crystal  space group  theory  longitudinal elastic wave velocity (vl) [km s⁻¹]
tetragonal Ga6 Hf1 Rh1  P4/mmm  ML-r²SCAN  4.26
tetragonal Al2 Nb2 Ti1  P4/mbm  ML-r²SCAN  7.14
orthorhombic Mo1 Rh2 Ti3  Cmmm  ML-r²SCAN  6.15
Cr4Mn  C2/m  ML-r²SCAN  5.01